Approximate values from a learned model for known or invented materials (not simulated directly):

We ran ML-r²SCAN+U+rVV10 on magnesium chromate (#2) and found that its shear modulus G is 35.9 GPa. We ran ML-r2SCAN on Zr17Mo7N32 (P-62m) and found that its estimated band-gap energy is 0.00 eV. When Cu3TaO4 (I-42m) is calculated with ML-r2SCAN, the unscreened plasma frequency is 0.40 eV. When Ta(110) covered by Ni3Sn4(20-1) is calculated with ML-r²SCAN+rVV10 (remark: this method failed a lab check), the work of separation is 3.40 J m-2. We ran ML-r2SCAN on ScTi4Pt5 (P4/mmm) and found that its estimated band-gap energy is 0.00 eV. When Sc3Co6P5 (#59) is calculated with ML-r2SCAN, the enthalpy of formation is -0.99 eV per atom. When Mg solute in Ag at 900 K is calculated with ML-r2SCAN, the GB segregation free energy is -0.13 eV. We ran ML-r2SCAN on the a-ZrO2/Ta3Ag interface (remark: a learned potential made the glass) and found that its unrelaxed interfacial separation energy per unit area is 2.04 J m-2. We ran ML-r²SCAN and HSE06 on Ba2MgGe2O7 (#113) and found that its high-frequency dielectric constant is 2.89. When Rb12BaTi5I12 (#156) is calculated with ML-r2SCAN, the enthalpy of formation is -1.15 eV per atom. When RbBaLiGeS4 (#4) is calculated with ML-r2SCAN, the electron effective mass is 0.86 m₀. We ran ML-r²SCAN+rVV10 on Mg2Zn2Sb2O (#194) and found that its average lattice thermal conductivity κ_L at 300 K without isotope scattering (Boltzmann transport equation, r2SCAN) is 1.85 W/(m K).